Estimated by a model fitted to DFT

P6222 NbGe2(10-10) on R-3m YOF(0001) by ML-r2SCAN+rVV10 (remark: this method failed a lab check: work of separation) => W_sep 0.76 J m-2
Ti5Al2C3(0001) (R-3m)/Rb2Te(111) (Fm-3m) by ML-r2SCAN+rVV10 (remark: this method failed a lab check: work of separation) => W_sep 0.85 J m-2
CaHI(001) (P4/nmm)/SiC(100) (F-43m) by ML-r2SCAN+rVV10 => W_sep 0.32 J m-2
SrSi6N8(010) (Imm2)/Mg2Sn(111) (Fm-3m) by ML-r2SCAN+rVV10 => W_sep 1.09 J m-2
Sr(10-11) (P6_3/mmc)/HfO2(10-1) (P2_1/c) by ML-r2SCAN+rVV10 (remark: this method failed a lab check: work of separation) => W_sep 1.37 J m-2
Sr-terminated orthorhombic perovskite-type SrZrO3(010)/La(001) interface by ML-r2SCAN+rVV10 (remark: this method failed a lab check: a work of adhesion's change between two substrates) => W_sep 1.18 J m-2
P4mm PbTiO3(100) on Fm-3m SrCl2(110) by ML-r2SCAN+rVV10 => W_sep 0.88 J m-2
Al2O3(01-12) (R-3c)/K2SnCl6(100) (Fm-3m) by ML-r2SCAN+rVV10 => W_sep 0.42 J m-2
Ir2Si(010) (Pnma)/NdAlO3(10-14) (R-3c) by ML-r2SCAN+rVV10 (remark: this method failed a lab check: work of separation) => W_sep 1.65 J m-2
Ag(111) (Fm-3m)/Cs2GeF6(111) (Fm-3m) by ML-r2SCAN+rVV10 (remark: this method failed a lab check: work of separation) => W_sep 0.25 J m-2
Na(111) (Im-3m)/Mo2C(101) (Pbcn) by ML-r2SCAN+rVV10 => W_sep 1.53 J m-2
RbI(110) (Fm-3m)/CuInSe2(101) (I-42d) by ML-r2SCAN+rVV10 => W_sep 0.41 J m-2
Cu2CdGeTe4(001) (I-42m)/ZnGa2Te4(001) (I-4) by ML-r2SCAN+rVV10 => W_sep 0.71 J m-2
R-3c InF3(01-12) on Cmc21 Bi2SiO5(100) by ML-r2SCAN+rVV10 => W_sep 1.58 J m-2
LaRh(001) (Cmcm)/Pd4S(100) (P-42_1c) by ML-r2SCAN+rVV10 => W_sep 3.22 J m-2
In(101) (I4/mmm)/Nb(110) (Im-3m) by ML-r2SCAN+rVV10 => W_sep 2.65 J m-2
Ru(0001) (P6_3/mmc)/AgSbF6(100) (Ia-3) by ML-r2SCAN+rVV10 (remark: this method failed a lab check: work of separation) => W_sep 1.2 J m-2
NiSi(111) (Pnma)/NdTe(100) (Fm-3m) by ML-r2SCAN+rVV10 => W_sep 2.01 J m-2
Y2C3(100) (I-43d)/AlInAs2(001) (P-4m2) [zincblende (100)] by ML-r2SCAN+rVV10 (remark: this method failed a lab check: work of separation) => W_sep 1.96 J m-2
WC(10-10) (P-6m2)/Mo2B(211) (I4/mcm) by ML-r2SCAN+rVV10 => W_sep 5.29 J m-2
LaZn5(11-21) (P6/mmm)/Nb2Se(001) (C2/m) by ML-r2SCAN+rVV10 => W_sep 1.49 J m-2
ZrO2(001) (P4_2/nmc)/K3OI(100) (Pm-3m) by ML-r2SCAN+rVV10 => W_sep 1.79 J m-2
Te3SeO8(001) (P-1)/La2SiO5(010) (P2_1/c) by ML-r2SCAN+rVV10 => W_sep 0.67 J m-2
Pm-3m SrTl(100) on Pm-3m ScPt3(100) by ML-r2SCAN+rVV10 => W_sep 3.21 J m-2